In place of calculations or measurements, all entries below give a machine-learned model's estimate of what the named method would yield. Some random noise has been added.

Within the estimated r2SCAN approximation, the relaxed work of separation for Cd(0001) on B-ended CuAl2-type Ta2B(001) with Zr at a coverage of 0.54 ML where the two meet (remark: not checked against measurements) takes the value 2.2 J/m².
The predicted relaxed work of separation (impurity left on the energetically preferred surface) for Ru(0001)/B-type pentoxide-type Ta2O5(100) with 11.2 H atoms per square nanometre between film and substrate (remark: this method failed a lab check: a work of adhesion's change between two substrates), using estimated r2SCAN+rVV10, is about 0.4 J/m2.
For reference, the estimated r2SCAN relaxed separation work for the Cu(001)/MgF2(110) (rutile structure) interface with H at 5.1 atoms per nm² (remark: not checked against measurements) is about 0.41 J/m².
What does estimated r2SCAN give for the interfacial work of separation of the Al(001)/TiSi2(111) (C54 structure) stack with H at a coverage of 2/3 ML between the layers (remark: not checked against measurements)? about 1.03 J/m2.
The estimated r2SCAN work of separation (relaxed, with the impurity staying on whichever surface gives the lower energy) for rutile-type SnO2(101) coated with Re(0001), with 12.9 atoms/nm² of N at the boundary (remark: not checked against measurements) is 0.7 J/m2.
The short answer is that the estimated r2SCAN relaxed film-substrate work of separation for the NiAl(110)/rhombohedral oxyfluoride-type YOF(0001) interface after the addition of 5.0 atoms of F per square nanometre (remark: not checked against measurements) is 0.6 J/m².
The estimated r2SCAN functional places the relaxed work of separation for Zn(0001) on anti-CdI2-type Ta2C(01-12) with 5.5e14 B atoms per square centimetre trapped beneath the film (remark: not checked against measurements) at 2.0 J/m².
